crystal, space group, system, method, remark, result
cubic Ta3Mn (100), No. 223, -, ML-r2SCAN, -, work function 4.02 eV
tetragonal Ba4Ti3O10, No. 139, -, an ML model of an optimally tuned hybrid with spin-orbit coupling, -, predicted band gap 3.58 eV
Au(111)–Ca-ended CaSnO3(010) interface, -, -, ML-r²SCAN+rVV10, this method failed a lab check, work of separation 0.81 J m⁻²
orthorhombic ZnCoAlO4, No. 74, -, ML-r2SCAN, -, electron band mass 0.95 mₑ
"K0.5Na0.5TaO3/NaTaO3 heterojunction, strained to K0.5Ag0.5TaO3 (001)", -, -, an ML model of a dielectric-dependent hybrid + SOC, this method failed a lab check, electron barrier from K0.5Na0.5TaO3 into NaTaO3 0.23 eV
hexagonal arsenic (As), No. 194, dilute-limit Ga incorporation, ML-r2SCAN, -, E_sol relative to the pure solute element 0.09 eV
RbIr4Al3Sn, P-3m1, -, ML-r²SCAN+rVV10, -, unscreened plasma frequency 4.04 eV
single-layer SnO contacted by AuAl2(111), -, -, ML-r²SCAN+rVV10, -, unrelaxed interfacial cleavage energy 0.81 J m⁻²
monoclinic ScSCl, No. 14, -, ML-r²SCAN+rVV10, -, predicted band gap 2.46 eV
tetragonal Cu7Zn, No. 139, -, ML-r2SCAN, -, bulk modulus B 156 GPa
TaCr2 on AlN(10-10), -, -, ML-r2SCAN, -, interface energy per unit area 2.79 J m⁻²
hexagonal carbon (C), No. 194, dilute fluorine substitutional (FC), ML-r²SCAN+rVV10, -, E_sol relative to the pure solute element 4.60 eV
Ba2MnAs2S6, C2/m, -, ML-r²SCAN+rVV10, -, m_h* 2.12 mₑ
a-Si0.5Al0.5O1.75, -, -, ML-r²SCAN+rVV10, a learned potential made the glass, density ρ 2.58 g/cm³
"a-SiAlBOxNy (Si:Al:B = 56:28:16, O:N = 54:46)", -, -, ML-r²SCAN+rVV10, a learned potential made the glass, density ρ 2.73 g/cm³
hexagonal TiAl2SiO7, No. 176, "aluminum on the titanium site (AlTi), at the allowed chemical potentials that minimize its formation energy", ML-r²SCAN with HSE06 band edges, further charges may be stable, defect formation energy with E_F halfway between the VBM and CBM 0.59 eV